a-Si$_{0.67}$Na$_{0.33}$O$_{1.505}$
functional: ML-r²SCAN
remark: a learned potential made the glass
ε$_s$: 5.33

Al$_4$Ga$_3$Sr$_2$Y [P$\bar{4}$m2]
functional: ML-r²SCAN
enthalpy of formation: -0.42 eV/atom

BrO$_4$Tl [I4$_1$/a]
functional: ML-r²SCAN
remark: without LO-TO splitting
highest-frequency Γ mode without LO–TO splitting: 861 cm⁻¹

a-SiTiBAlO$_x$N$_y$ (Si:Ti:B:Al = 35:25:24:16, O:N = 68:32)
functional: ML-r2SCAN+rVV10
remark: a learned potential made the glass
formation energy: -2.34 eV/atom

RbAgBrF [P-6m2], Se on Br's site
functional: ML-HSE06
remark: further charges may be stable
(-/0) defect level above the top of the valence band: 1.49 eV

Pd(111)/valentinite-type Sb$_2$O$_3$(100) stack
functional: ML-r2SCAN+rVV10 with HSE06 band edges
barrier height Φ$_{Bn}$: 1.61 eV

CaSe$_4$Zn$_3$ [P$\bar{4}$3m], Cr$_{Ca}$
functional: ML-HSE06
remark: further charges may be stable
(-/0) defect level above the top of the valence band: 1.98 eV

BaCaN$_8$V$_4$ [Imm2], Vac$_{Ba}^{×}$, Ba-rich
functional: ML-r²SCAN
defect formation energy: 6.93 eV

AlCGeN [Pmn2$_1$], temperature: 300
functional: ML-r2SCAN+rVV10
Tr(κ$_L$)/3 of the isotopically pure material at 300 K (BTE, r2SCAN functional): 221 W/mK

Ca$_2$Nb$_2$O$_7$ [C2/m], O$_{i}$
functional: ML-r2SCAN with HSE06 band edges
remark: further charges may be stable
(0/+) defect level above the top of the valence band: 1.19 eV

Al$_{15}$Ge$_{16}$LaO$_{48}$ [P3]
functional: ML-r²SCAN
rigidity modulus: 69 GPa

Ge2O3 [R-3c], (01-12) surface
functional: ML-RPBE
RPBE ΔE$_{ads}$(*H): 0.45 eV

amorphous SiO2/HfO2 with an oxide layer of Rb
functional: ML-r²SCAN
remark: a learned potential made the glass; this method failed a lab check; the HfO2 is largely crystalline
V$_{th}$ shift: -2.192 V

BBe$_3$CuS$_5$ [C222$_1$]
functional: ML-r²SCAN
enthalpy of formation: -0.89 eV/atom

bilayer YAgS2Se6
functional: ML-r2SCAN+rVV10
remark: this method failed a lab check
ideal work of separation: 0.288 J/m2

orthorhombic SiS$_2$(010)/tetragonal MgF$_2$(100) stack, lattice match 2
functional: ML-r2SCAN+rVV10
remark: this method failed a lab check
work of separation W$_{sep}$: 0.13 J/m2

PdSiV [Pnma], (0 1 3) surface
functional: ML-LDA
electron work function: 4.74 eV

CdIn$_2$S$_4$ [R3m]
functional: ML-r2SCANh
static dielectric constant ε$_0$: 12.0

C$_3$CsF$_3$Fr$_2$O$_9$Pb$_3$ [P$\bar{1}$]
functional: ML-HSE06
high-frequency relative permittivity: 2.94

O$_{12}$P$_4$Sn [C2/c], (1 1 0) surface, from the bulk band edges
functional: ML-r²SCAN
valence band maximum below the vacuum level: 9.65 eV

VCo2Ru [Cmcm]
functional: ML-r²SCAN
estimated bandgap: 0.00 eV

As$_2$Ca$_2$Sr [P2$_1$]
functional: ML-HSE06
estimated bandgap: 2.15 eV

H$_2$In$_2$S$_5$Zn [Cm], N$_{S}$
functional: an ML model of the study of a defect (r2SCAN, against HSE06's band edges)
remark: further charges may be stable
E$_{form}$ (mid-gap Fermi level, growth conditions favoring the defect): 2.97 eV

amorphous Sn78Zn17Ga5 oxide
functional: ML-r2SCAN+rVV10
remark: a learned potential made the glass
formation energy: -1.73 eV/atom